According to ML-r²SCAN, Re3Zr/a-SiO2 (remark: a learned potential made the glass; this method failed a lab check) has an EWF of 3.9 eV.
According to ML-HSE06 + SOC, the Al0.6875Ga0.3125Sb/GaAs heterojunction, (110) orientation, at the in-plane lattice constant of InP (remark: this method failed a lab check) has a valence band offset ΔE_v (positive if lower in GaAs) of 0.5 eV.
At the ML-r²SCAN level, Pt3Ta/a-HfSiO4 (remark: a learned potential made the glass) shows a W_sep (unrelaxed) of 1.1 J m⁻².
According to ML-r²SCAN, RhCu3Sc2 (P63/mmc, hexagonal) has a G of 48 GPa.